## Al$_{3}$B$_{8}$ (space group Pmmm, orthorhombic)
ML-r²SCAN results
predicted band-gap energy: 0.00 eV

## ScTiIr (space group Imma, orthorhombic)
ML-r²SCAN results
predicted band-gap energy: 0.00 eV